1. Fm-3m Co2FeAl(100) on P4/nmm LaSF(001): ML-r²SCAN+rVV10 with HSE06 band edges (remark: this method failed a lab check) Φ_Bn -0.10 eV
2. amorphous In59Sc41 oxynitride with 36% N: ML-r²SCAN+rVV10 (remark: a learned potential made the glass) density 5.68 g/cm³
3. interface between Ta0.8Al0.2O2.3 and AlGaAs2: ML-r²SCAN with hybrid band edges (remark: a learned potential made the glass; this method failed a lab check) conduction band offset of Ta0.8Al0.2O2.3 with respect to AlGaAs2 0.53 eV
4. Ba3Rh2Sn4 (C2/m): ML-r²SCAN shear modulus 20.1 GPa
5. RbAlF4(001)/Bi2Te2S(0001) interface: ML-r²SCAN+rVV10 (remark: this method failed a lab check) work of separation per unit area 0.15 J/m²
6. ordered Cs0.4Na0.6H (Pnma): ML-r²SCAN electron effective mass 0.71 mₑ
7. Sr4Cr3O9 (P1), (1-10) surface, from the bulk band edges: ML-HSE E_vac − E_VBM 4.38 eV
8. Bi2TeSe2 (R-3m), interstitial hydrogen, Δμ at the growth limit of lowest defect ΔH_f: ML-r²SCAN+rVV10 with HSE06 band edges (remark: further charges may be stable) formation energy (E_F = E_g/2) 1.20 eV
9. Mn7Co7Si8 (Cmc21), (010) face: an ML model of the study of adsorption in HSE06+D4 (starting from r²SCAN's structures) H adsorption energy (HSE06+D4) -0.65 eV
10. Au3Zn contact to AlN(0001): ML-r²SCAN with HSE06 band edges (remark: this method failed a lab check) Φ_Bn 2.37 eV
11. Nb2O3 (P4): ML-r²SCAN plasma frequency 0.86 eV
12. NaCuTiS3 (Pnma), substitutional germanium on the sulfur site: ML-r²SCAN with HSE06 band edges (remark: further charges may be stable) (+1/0) level relative to the valence band maximum 0.37 eV
13. amorphous Sn78In15H7 oxide: ML-r²SCAN (remark: a learned potential made the glass) DC dielectric constant 14.6
14. GaTa in contact with ZrO2: ML-r²SCAN (remark: a learned potential made the glass; this method failed a lab check) effective metal work function 4.04 eV
15. P-3m1 TiTe2(0001) on P-62m CaAgAs(10-10): ML-r²SCAN+rVV10 (remark: this method failed a lab check) work of separation per unit area 0.80 J/m²
16. CuAgGa4 (P4/mmm): ML-r²SCAN plasma frequency 7.73 eV
17. InFeNiTe4 (P21/c), (010) face: ML-r²SCAN+U E_vac − E_VBM 5.02 eV
18. amorphous As17Sb40Se43: ML-r²SCAN+rVV10 (remark: a learned potential made the glass) Young's modulus E 21.9 GPa
19. HgxCd1−xTe (x = 0.5)/CdxMg1−xTe (x = 0.8125) grown on CdTe(001): ML-HSE06 + SOC (remark: this method failed a lab check) valence band offset of Hg0.5Cd0.5Te with respect to Cd0.8125Mg0.1875Te 0.36 eV
20. Ti2Ge3 (Immm): ML-r²SCAN (remark: without LO-TO splitting) highest-frequency Γ mode without LO–TO splitting 302 1/cm
21. SrAl2B2O7 (Cmcm), (001) face, from the bulk band edges: ML-r²SCAN E_vac − E_VBM 6.49 eV
22. PdTi2Se6 (C2/m): ML-r²SCAN+rVV10 predicted VBM–CBM gap 0.00 eV
23. amorphous (ZnO)0.802(In2O3)0.132(Ga2O3)0.066: ML-r²SCAN+rVV10 (remark: a learned potential made the glass) Young's modulus E 97 GPa
24. CsCaInS3 (Cmcm): ML-r²SCAN shear modulus 15.2 GPa
25. Re contact to c-BN(001): ML-r²SCAN with HSE06 band edges (remark: this method failed a lab check) Φ_Bn 3.34 eV
26. MnPt3Te8 (R-3m), (10-11) face: an ML model of the study of adsorption in HSE06 (starting from r²SCAN's structures) adsorption energy E_ads of OH calculated with the HSE06 hybrid functional 0.57 eV
27. amorphous Mo73Pd27: ML-r²SCAN (remark: a learned potential made the glass) ΔE_form 0.28 eV atom⁻¹
28. K2WF7 (C2/c), temp. 300 K: ML-r²SCAN+U monoisotopic lattice thermal conductivity 0.69 W/m·K
29. Sc3IrO6 (R-3), interstitial hydrogen: an ML model of the study of a defect (r²SCAN, against HSE06's band edges) (remark: further charges may be stable) mid-gap defect formation energy in the most favourable chemical-potential limit 2.03 eV
30. Cr2Ru2N (R-3m), neutral vacant nitrogen site, N-rich limit: ML-r²SCAN defect formation enthalpy ΔH_f 2.25 eV
31. PbFCl-type GdOCl: ML-r²SCAN+rVV10 incompressibility 85 GPa
32. amorphous Si52N48 at 2.236 g/cm³: ML-r²SCAN+rVV10 (remark: a learned potential made the glass) Young's modulus E 144 GPa